We used a machine-learned model to estimate what the named method would give for every value below; these are not calculations or measurements. Some random noise has been added.

The interface segregation energy (referenced to the dopant inside the semiconductor, negative if the best interface site attracts it) that ML-predicted r2SCAN assigns to one N atom in an interstitial position at the interface of Y (hcp) on Si(111) (remark: an idealized interface) is about -3.24 eV.
The best-site segregation energy (interface minus semiconductor interior) obtained with ML-predicted r2SCAN for C on a host lattice site at the interface between Er and Si(110) (remark: an idealized interface) is -1.6 eV.
Property: interface segregation energy (referenced to the dopant inside the semiconductor, negative if the best interface site attracts it); system: substitutional Sn on the Si site in the interfacial region of ZrW2/Si(110) (remark: an idealized interface); ML-predicted r2SCAN value: -0.8 eV.
System: one Se atom in place of a host Si atom at the interface of Si(001) with an overlayer of BaSi6 (remark: an idealized interface); functional: ML-predicted r2SCAN; segregation energy per dopant atom: about -3.03 eV.
This section concerns interstitial Li sitting between the Os (hcp) film and the SiGe(001) surface (remark: an idealized interface), whose segregation energy in ML-predicted r2SCAN is -1.06 eV.
For Mo at an interstitial site in the interfacial region of Li/Si(001) (remark: an idealized interface), the ML-predicted r2SCAN bulk-to-interface transfer energy (dopant energy at the best interface site minus that in the semiconductor) is -0.91 eV.
For one P atom in place of a host Si atom at the interface that SiGe(001) forms with Ti5Si3 (remark: an idealized interface), the interfacial dopant segregation energy at the ML-predicted r2SCAN level of theory is about -2.00 eV.
Density functional theory with ML-predicted r2SCAN puts the segregation energy (final minus initial energy as the dopant leaves the semiconductor interior for the best interface site) for substitutional Sn where ZrW2 (relaxed from COD 1540828) meets Si(110) (remark: an idealized interface) at about -0.2 eV.
In the case of a single Mn interstitial at the interface between Zr and Si(111) (remark: an idealized interface), the segregation energy (energy change on moving the dopant from inside the semiconductor to its most stable interface site) from ML-predicted r2SCAN is -2.8 eV.
Note that the ML-predicted r2SCAN minimum segregation energy (interface minus semiconductor interior, at the most favourable site) for an extra B atom between lattice sites at the interface between amorphous Y0.8Al0.2O1.5 and Si(001) (remark: an idealized interface; a learned potential made the glass) is about -2.2 eV.
The table lists the ML-predicted r2SCAN dopant segregation energy (positive if the dopant prefers the semiconductor interior to every interface site) for an interface between Ni3Sn4 and Si(001) containing a single Zn atom replacing Si (remark: an idealized interface) as about -1.82 eV.
Entry for a single Cr interstitial where ScPd3 meets Si(111) (remark: an idealized interface): ML-predicted r2SCAN best-site segregation energy (interface minus semiconductor interior) = -1.2 eV.
Within the ML-predicted r2SCAN approximation, the segregation energy (final minus initial energy as the dopant leaves the semiconductor interior for the best interface site) for the Sb_Si substitutional defect at the buried interface of SrGe-covered Si(110) (remark: an idealized interface) takes the value -1.86 eV.
